Machine-learning estimates, not calculations

| compound | functional | remark | work of separation (WoS) [J/m^2] |
|---|---|---|---|
| I4/mmm In(101) on Pm-3m HoTl(111) | ML-estimated r2SCAN+rVV10 | - | 1.76 |
| Pmmn Cu3Ge(100) on P-3m1 Zr5Te6(10-11) | ML-estimated r2SCAN+rVV10 | - | 1.01 |
| BaAg2 (011) deposited on BP (110) | ML-estimated r2SCAN+rVV10 | this method failed a lab check: work of separation | 1.26 |
| ErMg (111) deposited on LaGaO3 (110) | ML-estimated r2SCAN+rVV10 | this method failed a lab check: work of separation | 2.67 |
| Pm-3n Nb3Au(110) on Pnma ZrGe(010) | ML-estimated r2SCAN+rVV10 | - | 4.22 |
| Cmcm CaAg(010) on P21/c ZrO2(110) | ML-estimated r2SCAN+rVV10 | this method failed a lab check: work of separation | 1.14 |
| Pm-3m FeNi3(111) on Pm-3m ThRh3(111) | ML-estimated r2SCAN+rVV10 | - | 3.75 |
| Fd-3m C(110) on Fd-3m Ca2Ta2O7(100) | ML-estimated r2SCAN+rVV10 | - | 1.13 |
| LiTl (110) deposited on Pb3O4 (100) | ML-estimated r2SCAN+rVV10 | this method failed a lab check: work of separation | 1.79 |
| CuS2 (100) deposited on YGe3 (021) | ML-estimated r2SCAN+rVV10 | - | 1.14 |
| Pt2Si3 (0001) deposited on Ti3AlC2 (0001) | ML-estimated r2SCAN+rVV10 | - | 4.2 |
| VN (100) deposited on CrN (100) | ML-estimated r2SCAN+rVV10 | this method failed a lab check: work of separation | 3.86 |
| Cr (100) deposited on GaP (100) | ML-estimated r2SCAN+rVV10 | this method failed a lab check: work of separation | 2.8 |
| P6/mmm YbSi2(11-20) on I4/mcm Ni2B(110) | ML-estimated r2SCAN+rVV10 | - | 4.05 |
| P63/mmc InGaO3(10-12) on I-42d SiO2(101) | ML-estimated r2SCAN+rVV10 | - | 2.45 |
| MnPd (110) deposited on Mo2C (010) | ML-estimated r2SCAN+rVV10 | - | 3.51 |
| PbTe (100) deposited on La2SiO5 (100) | ML-estimated r2SCAN+rVV10 | - | 0.63 |
| YNiSb (100) deposited on MgH2 (100) | ML-estimated r2SCAN+rVV10 | - | 1.22 |
| Al (110) deposited on SrNbO3 (100) | ML-estimated r2SCAN+rVV10 | - | 1.91 |
| α-W (110) deposited on cubic ZrO2 (110) | ML-estimated r2SCAN+rVV10 | this method failed a lab check: work of separation | 2.04 |
| Te (10-10) deposited on LuPO4 (100) | ML-estimated r2SCAN+rVV10 | - | 0.33 |
| TaMoN (001) deposited on BaHI (001) | ML-estimated r2SCAN+rVV10 | this method failed a lab check: work of separation | 0.38 |
| Tb (10-10) deposited on TiSb2 (110) | ML-estimated r2SCAN+rVV10 | - | 2.67 |
| Ti3O (0001) deposited on CaNb2O4 (010) | ML-estimated r2SCAN+rVV10 | this method failed a lab check: work of separation | 1.55 |